ML estimates for possibly hypothetical materials (not first-principles results):

ML-r²SCAN gives Mn4Fe4W in P-3 a vibrational free energy at 1000 K of -351 meV atom⁻¹.
ML-r²SCAN gives triclinic Y₄ZrRe₃O₁₂F₄ in P1̄, No. 2 a shear-wave speed cs of 3.29 km/s.
ML-r²SCAN predicts that orthorhombic Ti₂CoC in Cmcm, No. 63 has a solar energy absorption of an opaque layer of 45.6 %.
ML-r²SCAN gives orthorhombic PdGa₂In in Cmcm, No. 63 a lowest free-carrier plasma energy of 5.41 eV.
ML-r2SCAN+rVV10 with HSE06 band edges gives Zr on La's site in La2MgZnTe5 in Cmc21 (in the growth that favours it most) (remark: further charges may be stable) a formation energy E_f of the defect with charge 0 for a Fermi level at the top of the valence band of 1.51 eV.
ML-r²SCAN predicts that cubic BaMgZnGa in F4̄3m, No. 216 has an ε″ (interband, 0.5 eV) of 29.4.
ML-r²SCAN predicts that a neutral P vacancy in Mo6OP in P-3m1 has a change in total supercell magnetisation on introducing a vacancy of 0.002 μB.
ML-r²SCAN predicts that orthorhombic La₂Au₃Sn in Pmm2, No. 25 has a T_lum (film thickness 10 nm) of 33.6 %.
ML-r²SCAN gives orthorhombic Ta₂V₂ReSi in Cmcm, No. 63 an average sound speed v_avg of 3.42 km/s.
ML-r2SCAN shifted to the HSE06 gap predicts that FeGeTeCO8 in C2/c has an optical anisotropy Δn in the long-wavelength limit of 0.132.
ML-r²SCAN predicts that orthorhombic Rh₅Ir₆Zn in Immm, No. 71 has a cohesive energy (E_coh) of 6.00 eV per atom.
ML-r²SCAN predicts that Ba2Ti6O13 in C2/m has a universal elastic anisotropy (AU) of 0.34.
ML-r2SCAN shifted to the HSE06 gap gives orthorhombic Np₃Be₇Zn₂₈Se₄₀ in Amm2, No. 38 a maximum theoretical PV efficiency for a 0.5-micrometer-thick absorber (direct absorption only) of 21.0 %.
ML-r²SCAN gives tetragonal SrInAl₆ in P4/mmm, No. 123 a lowest free-carrier plasma energy of 3.07 eV.
ML-r²SCAN predicts that orthorhombic Zn₄Pd₃Au in Pmm2, No. 25 has an optical dielectric constant (imaginary part, 633 nm) of 9.8.
ML-r2SCAN shifted to the HSE06 gap predicts that monoclinic SrZr₂F₁₀ in C2/c, No. 15 has a direct absorption onset at α = 1 μm⁻¹ of 8.52 eV.
ML-r2SCAN+rVV10 gives hexagonal ordered Ba₀.₅Ca₀.₅As in P6̄2m, No. 189 a minimum lattice contribution to the thermal conductivity of 0.494 W/(m·K).
ML-r²SCAN predicts that rhombohedral Er₃Ga₁₁Fe₃Pt₃Au₃ in R3m, No. 160 has an optical absorption per unit volume of a small spherical particle in water between 400 and 700 nm of 14.4 μm²/μm³.
ML-r²SCAN predicts that tetragonal Mn₃Fe₃Ir₃W₂C in I4mm, No. 107 has a reflectance (λ = 450 nm) of 56.3 %.
ML-GGA-PBEsol gives orthorhombic SrPdSn₆ in Amm2, No. 38 an atomic volume of 26.0 Å3/atom.
ML-r2SCAN+U shifted to the HSE06 gap predicts that tetragonal Rb₂NaU₂O₇ in I4/mmm, No. 139 has a birefringence at 589 nm of 0.0228.
ML-r²SCAN predicts that tetragonal LiMn₄Ir₂Pt₄Cu in P4/mmm, No. 123 has a product of resistivity and electron mean free path along the most favourable axis of 14.5 ×10⁻¹⁶ Ω m².
ML-r²SCAN predicts that orthorhombic Cu₄ZnGe in Cmcm, No. 63 has an ε″ (interband, 0.75 eV) of 60.
ML-r²SCAN gives rhombohedral ZrNiGa₂ in R3̄m, No. 166 a lowest principal unscreened plasma frequency of 3.08 eV.